Machine-learning estimates, not calculations

monoclinic hafnium oxide, Hf-site Cu complexed with O-site N; ML-predicted HSE06 (remark: shallow levels aren't counted); ε(2−/3−) − E$_{v}$ 2.95 eV
wurtzite GaN (space group P63mc), Cu on Ga's site next to Mn on Ga's site; ML-predicted HSE06 (remark: shallow levels aren't counted); ε(+/0) − E$_{v}$ 0.66 eV